According to ML-r²SCAN, La7Ru2Au2 (Imm2) has a net magnetization of 0.002 Bohr magnetons per atom.